These calculated values have been blurred a little, so none is exact

HfO2 (Pca21), F on O's site next to Si on Hf's site / approximate HSE / trap level Et − Ev (1+/1-) 5.11 eV